Estimated by a model fitted to DFT

formula	space group	case	theory	result
α-quartz SiO2	P3221	P on O's site next to Zn on Si's site	ML-estimated HSE06 hybrid DFT	binding energy (positive if they attract) (P_O(+1) + Zn_Si(-1) → P_O–Zn_Si(0)) 4.24 eV
tetragonal STO	I4/mcm, tetragonal	defect pair of a tungsten atom occupying a titanium lattice site and a nitrogen atom occupying an oxygen lattice site	ML-HSE06 hybrid DFT	binding energy (positive if they attract) (N_O(+2) + W_Ti(+2) → N_O–W_Ti(+4)) -0.02 eV
ordered Hf0.5Zr0.5O2	Pc, monoclinic	defect pair of a lanthanum atom occupying a hafnium lattice site and a gallium atom occupying a zirconium lattice site, an ordered alloy	ML-predicted HSE06 hybrid DFT	binding energy (positive if they attract) (Ga_Zr(+1) + La_Hf(+1) → Ga_Zr–La_Hf(+2)) 1.11 eV
A-lanthana	-	defect pair of a potassium interstitial and a silicon atom occupying a lanthanum lattice site	ML-estimated HSE06 hybrid DFT	binding energy (positive if they attract) (Si_La(+1) + K_i(+1) → Si_La–K_i(+2)) 0.41 eV
monoclinic hafnia	-	defect pair of a sodium interstitial and an oxygen vacancy	ML-estimated HSE06 hybrid DFT	binding energy (positive if they attract) (between neutral defects) 1.35 eV
ZrSiO4 (zirconium orthosilicate)	I41/amd, tetragonal	defect pair of a magnesium atom occupying a silicon lattice site and a beryllium atom occupying a silicon lattice site	ML-HSE06 hybrid DFT	binding energy (positive if they attract) (Be_Si(+1) + Mg_Si(+1) → Be_Si–Mg_Si(+2)) 1.19 eV
GaN (gallium(III) nitride)	-	defect pair of a potassium interstitial and a beryllium interstitial	estimated HSE06 hybrid DFT	binding energy (positive if they attract) (Be_i(+2) + K_i(+1) + 2 e⁻ → Be_i–K_i(+1)) -0.11 eV
MgO (magnesia)	-	defect pair of a strontium atom occupying a magnesium lattice site and a nitrogen atom occupying an oxygen lattice site	ML-estimated HSE06 hybrid DFT	binding energy (positive if they attract) (between neutral defects) 0.17 eV
AlAs (aluminum arsenide)	-	defect pair of a lithium atom occupying an aluminum lattice site and a fluorine atom occupying an arsenic lattice site	ML-HSE06 hybrid DFT	binding energy (positive if they attract) (between neutral defects) 3.52 eV
monoclinic gallium(III) oxide	-	defect pair of a tungsten atom occupying a gallium lattice site and a titanium atom occupying a gallium lattice site	ML-HSE06 hybrid DFT	binding energy (positive if they attract) (Fermi level at mid-gap) -0.64 eV
cubic yttria	-	defect pair of a tantalum atom occupying an yttrium lattice site and a nitrogen atom occupying an oxygen lattice site	ML-estimated HSE06 hybrid DFT	binding energy (positive if they attract) (N_O(0) + Ta_Y(+2) → N_O–Ta_Y(+2)) 0.45 eV
2H-tungsten diselenide	-	defect pair of a zirconium atom occupying a tungsten lattice site and a phosphorus atom occupying a selenium lattice site	estimated HSE06 hybrid DFT	binding energy (positive if they attract) (P_Se(-1) + Zr_W(0) → P_Se–Zr_W(-1)) 0.11 eV
Ge (germanium)	-	defect pair of a substitutional boron impurity and a substitutional gold impurity	ML-predicted HSE06 hybrid DFT	binding energy (positive if they attract) (Au_Ge(0) + B_Ge(-1) + h⁺ → Au_Ge–B_Ge(0)) 0.04 eV
CuAu-I ordered In0.5Ga0.5As	P-4m2, tetragonal	defect pair of a copper interstitial and an arsenic vacancy, an ordered alloy	ML-estimated HSE06 hybrid DFT	binding energy (positive if they attract) (v_As(+1) + Cu_i(+1) → v_As–Cu_i(+2)) 0.29 eV
4H-silicon carbide	P63mc, hexagonal	defect pair of a vanadium interstitial and a titanium atom occupying a silicon lattice site	ML-estimated HSE06 hybrid DFT	binding energy (positive if they attract) (Ti_Si(0) + vanadium_i(+1) → Ti_Si–vanadium_i(+1)) 0.84 eV
wurtzite beryllia	-	defect pair of a strontium atom occupying a beryllium lattice site and a scandium atom occupying a beryllium lattice site	estimated HSE06 hybrid DFT	binding energy (positive if they attract) (Sc_Be(+1) + Sr_Be(0) → Sc_Be–Sr_Be(+1)) 0.24 eV
diamond cubic Si	Fd-3m	Se on Si's site next to interstitial Mn	ML-estimated HSE06 hybrid DFT	binding energy (positive if they attract) (Fermi level at mid-gap) 0.81 eV
2H-molybdenum disulphide	-	defect pair of a sodium interstitial and a cobalt interstitial	estimated HSE06 hybrid DFT	binding energy (positive if they attract) (Co_i(+1) + Na_i(+1) → Co_i–Na_i(+2)) -0.34 eV
rhombohedral LAO	R-3c, rhombohedral	defect pair of a strontium atom occupying a lanthanum lattice site and a hafnium atom occupying a lanthanum lattice site	surrogate HSE06 hybrid DFT	binding energy (positive if they attract) (Hf_La(+1) + Sr_La(0) → Hf_La–Sr_La(+1)) 0.23 eV
InP (indium(III) phosphide)	-	defect pair of a phosphorus vacancy and a gallium atom occupying a phosphorus lattice site	ML-HSE06 hybrid DFT	binding energy (positive if they attract) (between neutral defects) 1.21 eV
argutite (germania)	-	defect pair of a copper interstitial and a lutetium atom occupying a germanium lattice site	estimated HSE06 hybrid DFT	binding energy (positive if they attract) (Lu_Ge(0) + Cu_i(+2) → Lu_Ge–Cu_i(+2)) 0.93 eV
zinc-blende Si0.5Ge0.5	-	defect pair of an oxygen interstitial and a fluorine atom occupying a germanium lattice site, an ordered alloy	ML-predicted HSE06 hybrid DFT	binding energy (positive if they attract) (F_Ge(+2) + O_i(0) → F_Ge–O_i(+2)) 1.2 eV
m-zirconium dioxide	-	defect pair of a cobalt interstitial and a sulfur atom occupying an oxygen lattice site	ML-estimated HSE06 hybrid DFT	binding energy (positive if they attract) (S_O(+4) + Co_i(+3) → S_O–Co_i(+7)) -1.61 eV
sinoite (disilicon dinitride oxide)	-	defect pair of a vanadium interstitial and a carbon atom occupying an oxygen lattice site	ML-estimated HSE06 hybrid DFT	binding energy (positive if they attract) (C_O(0) + vanadium_i(+2) → C_O–vanadium_i(+2)) 2.28 eV